{"formula": "Zn2Cd4Sn3Se12", "sg": "P4122", "case": "Zn migration by the interstitial mechanism, charge: 2, path: the easiest", "xc": "ML-HSE06 on a learned potential's paths", "activation energy for migration [eV]": 0.7}